Estimated by a model fitted to DFT

formula, theory, remark, work of separation [J/m²]
Ni₃S₂(01-12) (R32)/LaFeO₃(100) (Pnma) junction, ML-r2SCAN+rVV10, this method failed a lab check: work of separation, 1.78
B₂O₃(01−11) (trigonal boria type) with a Ti(0001) overlayer, ML-r2SCAN+rVV10, this method failed a lab check: a work of adhesion's change between two substrates, 1.38
V₆Si₅(010) (Ibam)/ScS(100) (Fm-3m) junction, ML-r2SCAN+rVV10, -, 2
Fm-3m YSe(100) on Pm-3m CuAu3(110), ML-r2SCAN+rVV10, -, 2.11
Fm-3m Co(100) on Fm-3m Cu(111), ML-r2SCAN+rVV10, -, 3.59
Ge(111) (Fd-3m)/BaNiF₆(11-20) (R-3m) junction, ML-r2SCAN+rVV10, -, 1.76
Na₂Se(111) (Fm-3m)/Ge₄As₂Te₇(0001) (R-3m) junction, ML-r2SCAN+rVV10, -, 0.25
Fe(110) (Im-3m)/Na₂Se(111) (Fm-3m) junction, ML-r2SCAN+rVV10, this method failed a lab check: work of separation, 0.43
Nb₂O₅(100) (C2/c)/ZnSnF₆(01-12) (R-3) junction, ML-r2SCAN+rVV10, -, 0.67
Pb(001) on Al-ended Ti3AlC2(0001) (312 MAX structure), ML-r2SCAN+rVV10, "this method has passed no lab check, and failed one on pairs that react", 1.23
Nb₂Se₃(10-1) (P2₁/m)/Rb₂O(100) (Fm-3m) junction, ML-r2SCAN+rVV10, this method failed a lab check: work of separation, 0.46
LuRh₂(111) (Fd-3m)/SiC₂N₄(111) (Pn-3m) junction, ML-r2SCAN+rVV10, this method failed a lab check: work of separation, 1.96
ZrO₂(001) (tetragonal zirconia structure) with a Rh(001) overlayer, ML-r2SCAN+rVV10, this method failed a lab check: a work of adhesion's change between two substrates, 1.77
Na(110) on Sn-ended SrSnO3(010) (orthorhombic perovskite structure), ML-r2SCAN+rVV10, this method failed a lab check: a work of adhesion's change between two substrates, 1.83
SrWO₄(001) (I4₁/a)/OsP₂(101) (Pnnm) junction, ML-r2SCAN+rVV10, -, 0.53
Ni₃B(010) (Pnma)/Ba₅Ta₄O₁₅(0001) (P-3m1) junction, ML-r2SCAN+rVV10, this method failed a lab check: work of separation, 1.21